Within ML-DFT-r2SCAN, MgCaTiO4 (Pm) is found to have an electron effective mass of 1.27 electron masses. Pb<sub>7</sub>SBr<sub>12</sub> (No. 148) was studied in ML-r²SCAN+rVV10, where its electron effective mass equals 0.65 electron masses. BaBiO3 (R3) was studied in ML-DFT-r2SCAN, where its electron effective mass equals 2.45 electron masses. Within ML-DFT-r2SCAN, Ag3NSeO3 (R3c) is found to have an electron effective mass of 0.42 electron masses. RbCaHfF<sub>7</sub> (No. 63) was studied in ML-DFT-r2SCAN, where its electron effective mass equals 1.39 electron masses. Within ML-r²SCAN+rVV10, C<sub>5</sub>H<sub>7</sub>N<sub>3</sub>S (No. 14) is found to have an electron effective mass of 4.2 electron masses. P44H30N4 (P-1) was studied in ML-r²SCAN+rVV10, where its electron effective mass equals 3.4 electron masses. ZnNiVO<sub>4</sub> (No. 74) was studied in ML-r²SCAN+U, where its electron effective mass equals 4.0 electron masses. Ra<sub>2</sub>SrTeO<sub>6</sub> (No. 15) was studied in ML-DFT-r2SCAN, where its electron effective mass equals 0.42 electron masses. Within ML-DFT-r2SCAN, TaSb<sub>3</sub>O<sub>8</sub> (No. 1) is found to have an electron effective mass of 0.94 electron masses. Ba<sub>3</sub>Mo<sub>3</sub>S<sub>8</sub> (No. 2) was studied in ML-r²SCAN+U, where its electron effective mass equals 4.3 electron masses. Within ML-DFT-r2SCAN, ordered La<sub>4</sub>Zr<sub>1.5</sub>Ti<sub>0.5</sub>SnO<sub>12</sub> (No. 2) is found to have an electron effective mass of 8.2 electron masses.